Approximate values from a learned model for materials that may not exist (not calculations).

formula  space group  case  theory  remark  result
FeCo4Al intermetallic  P4/nmm, No. 129  -  ML-DFT-r2SCAN  -  bare plasma frequency ω_pl 5.86 eV
amorphous Si27.5Mg8.7O63.8  -  -  an ML model of a learned potential  -  density 2.33 g/cc
Ba2InBiS5  Cmc21  -  ML-r2SCAN+rVV10  -  electron band mass 0.41 m_e
In(101) bonded to trigonal boria-type B2O3(01−11)  -  -  ML-r2SCAN+rVV10 with HSE06 band edges  -  Φ_Bn 2.67 eV
ordered BeSiAs0.5P1.5  C2, No. 5  Ir(Be)  ML-DD-RSH-CAM  further charges may be stable  acceptor ionization energy (−1/0) 1.67 eV
As2Li6RbS12SbTl2  Fdd2, No. 43  -  ML-DFT-r2SCAN  -  estimated E_gap 2.09 eV
ScZr2Ni2 intermetallic  I4/m, No. 87  -  ML-DFT-r2SCAN  -  bare plasma frequency ω_pl 2.70 eV
amorphous Ga17.7Bi13.5Te7.3O61.5  -  -  ML-r2SCAN with HSE06's shift  a learned potential made the glass; this method failed a lab check  estimated Tauc gap energy E_T 3.68 eV
As4Ge2MgSr  I-4, No. 82  neutral Vac(Mg), Mg-rich  ML-r2SCAN+rVV10  -  defect formation energy 2.47 eV
β-Al1.25In0.25Ga0.5O3–β-Al1.25In0.5Ga0.25O3 heterointerface, (010) orientation, at the in-plane lattice constant of β-Ga2O3  -  -  an ML model of a dielectric-dependent hybrid + SOC  this method failed a lab check  valence band offset of β-Al1.25In0.25Ga0.5O3 with respect to β-Al1.25In0.5Ga0.25O3 0.01 eV
GeMn2P2  Cmmm, No. 65  -  ML-DFT-r2SCAN  -  direction-averaged coefficient of linear thermal expansion (CLTE) at 300 K 16.6 ppm/K
lutetium scandium zirconium oxide (Lu15ScZr16O56)  C2, No. 5  -  ML-DFT-r2SCAN  -  K_0 176 GPa